Estimated by a model fitted to DFT

| crystal | method | remark | work of separation [J/m²] |
|---|---|---|---|
| tetragonal cadmium tin phosphide (100)/marcasite-type osmium diantimonide (010) | ML-predicted r²SCAN+rVV10 | - | 1.14 |
| tetragonal SrTiN2(001)/tetragonal Na2HgO2(001) | ML-predicted r²SCAN+rVV10 | - | 0.65 |
| oP10-CrB4(100)/body-centered cubic sodium(110) | ML-predicted r²SCAN+rVV10 | - | 2.02 |
| trigonal praseodymium oxysulfide (01-11)/rhombohedral RbErS2(10-11) | ML-predicted r²SCAN+rVV10 | - | 0.93 |
| cubic barium fluoride (111)/1:2 ordered perovskite barium magnesium niobate (0001) | ML-predicted r²SCAN+rVV10 | - | 0.8 |
| hexagonal iron monostannide (20-21)/hexagonal SrAs(10-10) | ML-predicted r²SCAN+rVV10 | this method failed a lab check: work of separation | 1.38 |
| Na(110) on Mo-ended MoB2(0001) (rhombohedral MoB2 structure) | ML-predicted r²SCAN+rVV10 | this method has passed no lab check, and failed one on pairs that react | 1.45 |
| CsCl-type VTc(110)/cubic scandium trialuminide (110) | ML-predicted r²SCAN+rVV10 | - | 4.19 |
| cubic niobium-tin(100)/full-Heusler Co2FeGa(100) | ML-predicted r²SCAN+rVV10 | - | 4.09 |
| tetragonal Hf3Ge2(100)/tetragonal zinc fluoride (101) | ML-predicted r²SCAN+rVV10 | this method failed a lab check: work of separation | 2.27 |
| B2 TmTl(100)/spinel magnesium scandium sulfide (100) | ML-predicted r²SCAN+rVV10 | this method failed a lab check: work of separation | 2.07 |
| P-6m2 NbN(10-10) on Pm-3m PrMg(110) | ML-predicted r²SCAN+rVV10 | - | 2.56 |